Learned estimates of DFT results for materials that may not exist (not simulated directly)

Task: estimate the ML-r2SCAN result for CaGe on top of InAlAs$_{2}$(001).
Answer: specific interface energy γ$_{i}$ -0.36 J/m^2

Task: estimate the ML-r2SCAN result for Rh$_{3}$Se$_{8}$ on top of SiGe(110).
Answer: specific interface energy γ$_{i}$ 0.42 J/m^2

Q: What does ML-r2SCAN give for HfRu on SiGe(001)?
A: The specific interface energy γ$_{i}$ is 1.05 J/m^2.

Task: estimate the ML-r2SCAN result for YPd$_{3}$ on top of AlGaN$_{2}$(10-10).
Answer: specific interface energy γ$_{i}$ 1.10 J/m^2

Task: estimate the ML-r2SCAN result for VSb2 on H-terminated diamond(111).
Answer: specific interface energy γ$_{i}$ -0.26 J/m^2

Task: estimate the ML-r2SCAN result for TaGe2 on In2AsP(001).
Answer: specific interface energy γ$_{i}$ 1.10 J/m^2

Q: What does ML-r2SCAN give for nickel triphosphide on top of 4H-SiC(0001)?
A: The specific interface energy γ$_{i}$ is 1.59 J/m^2.

Q: What does ML-r2SCAN give for LaZn$_{4}$ on top of 4H-SiC(0001)?
A: The specific interface energy γ$_{i}$ is 1.73 J/m^2.

Q: What does ML-r2SCAN give for NbH2 on Si(110), with segregated W?
A: The specific interface energy γ$_{i}$ is 0.90 J/m^2.

Task: estimate the ML-r2SCAN result for LaGa2 on H-terminated diamond(111).
Answer: specific interface energy γ$_{i}$ -0.02 J/m^2

Task: estimate the ML-r2SCAN result for BaSi$_{6}$ on top of indium phosphide (100).
Answer: specific interface energy γ$_{i}$ -0.63 J/m^2

Q: What does ML-r2SCAN give for BaSi$_{6}$ on top of AlGaN$_{2}$(0001)?
A: The specific interface energy γ$_{i}$ is 0.55 J/m^2.

Q: What does ML-r2SCAN give for V$_{3}$Sb on top of SiGe(110)?
A: The specific interface energy γ$_{i}$ is 0.82 J/m^2.

Task: estimate the ML-r2SCAN result for Pd2Si on ZnO(10-10).
Answer: specific interface energy γ$_{i}$ 0.66 J/m^2

Task: estimate the ML-r2SCAN result for dirhodium phosphide on top of InGaAs$_{2}$(001).
Answer: specific interface energy γ$_{i}$ 1.03 J/m^2

Q: What does ML-r2SCAN give for Pd3P on Ga2AsP(110)?
A: The specific interface energy γ$_{i}$ is 0.62 J/m^2.

Task: estimate the ML-r2SCAN result for ditantalum boride on top of silicon(100).
Answer: specific interface energy γ$_{i}$ 1.21 J/m^2

Q: What does ML-r2SCAN give for nickel monoaluminide on top of Ga$_{2}$AsP(001)?
A: The specific interface energy γ$_{i}$ is 1.30 J/m^2.

Q: What does ML-r2SCAN give for ScGa on top of beryllium telluride (001)?
A: The specific interface energy γ$_{i}$ is -0.25 J/m^2.

Q: What does ML-r2SCAN give for Pt3Pb on Ga2AsP(001)?
A: The specific interface energy γ$_{i}$ is -0.32 J/m^2.

Q: What does ML-r2SCAN give for zirconium diboride on top of SiGe(110)?
A: The specific interface energy γ$_{i}$ is 1.73 J/m^2.

Task: estimate the ML-r2SCAN result for tin on top of zinc oxide (10-10).
Answer: specific interface energy γ$_{i}$ 0.75 J/m^2

Task: estimate the ML-r2SCAN result for ZrZn$_{2}$ on top of β-Ga$_{2}$O$_{3}$(001).
Answer: specific interface energy γ$_{i}$ -1.54 J/m^2

Task: estimate the ML-r2SCAN result for pentaniobium trisilicide on top of 6H-SiC(0001).
Answer: specific interface energy γ$_{i}$ 2.48 J/m^2